Estimates, from a fitted model

One useful number: YbAlCaMnO6 has an ML-estimated volume per atom V₀ of 10.4 Å³.
HoPrSe3 features an ML-estimated average atomic volume of 25.7 Å³.